crystal & space group & case & functional & remark & result \\
\hline
Sr3Ca2Al5Sn & P-6m2 & - & ML-r2SCAN & - & shear modulus 26 GPa \\
Al2SnO5 & Cmcm & interstitial H & an ML model of the study of a defect (r2SCAN, against HSE06's band edges) & further charges may be stable & defect's formation energy in mid-gap, under the growth that favours it 0.2 eV \\